Calculated results with some random noise added

HfSiO4 (I41/amd), F on O's site next to interstitial H
functional: approximate hybrid DFT (HSE06)
remark: some electrons of F_O–H_i(-4) may be the host's own; the host may rearrange around F_O(-1)
E_b for F_O⁻¹ + Hᵢ⁻¹ + 2 e⁻ ⇌ (F_O-Hᵢ)⁻⁴ (positive means attraction): 0.23 eV

wurtzite aluminum nitride (No. 186), complex formed by hafnium replacing aluminum and a nitrogen interstitial
functional: approximate hybrid DFT (HSE06)
(0/-2) CTL above the VBM: 4.24 eV

alumina (No. 12), Hᵢ migration, θ-phase, charge state -1
functional: approximate hybrid DFT (HSE06)
migration barrier E_m in the [0 1 0] direction: 1.19 eV

monoclinic zirconia (No. 14), complex formed by hafnium replacing zirconium and niobium replacing zirconium
functional: approximate hybrid DFT (HSE06)
(+1/0) CTL below the CBM: 1.24 eV

rutile titanium dioxide, complex formed by aluminum replacing titanium and magnesium replacing titanium
functional: approximate hybrid DFT (HSE06)
remark: sensitive to the host's soft mode; the host may rearrange around Al_Ti–Mg_Ti(+1)
E_b for Al_Ti⁺¹ + Mg_Ti⁰ ⇌ (Al_Ti-Mg_Ti)⁺¹ (positive means attraction): 0.96 eV

hafnium oxide (No. 29), complex formed by titanium replacing hafnium and a hafnium monovacancy
functional: approximate hybrid DFT (HSE06)
remark: the host may rearrange around Ti_Hf–v_Hf(0); the host may rearrange around Ti_Hf–v_Hf(-1); Ti_Hf–v_Hf can rearrange into a lower defect
(0/-1) CTL above the VBM: 1.87 eV

CdTe (F-43m), Ti migration by the vacancy mechanism, zinc-blende, on Cd's site, paired with a vacancy of Cd, charge 0
functional: approximate DFT (r2SCAN)
migration barrier in all three dimensions: 1.4 eV

β-silicon nitride, complex formed by magnesium replacing silicon and a silicon-on-nitrogen antisite
functional: approximate hybrid DFT (HSE06)
E_b for Mg_Si⁻² + Si_N⁰ ⇌ (Mg_Si-Si_N)⁻² (positive means attraction): 0.08 eV